Estimates, from a fitted model

Columns: ML-estimated energy of formation [eV/atom]; ML-estimated volume per atom [Å³ per atom]
Tl₂Tm: -0.36 26
Bi₂Fe₄Rb₃H₃O₁₂: -1.53 14.3
Zn₃S₄: -0.79 19.3
Cu₂PGeS₄: -0.40 18.9
Zr₃Si: -0.63 20
Gd₅As₃: -1.31 26
Ni2S: -0.37 12.5
TlMg₂I₅: -1.09 38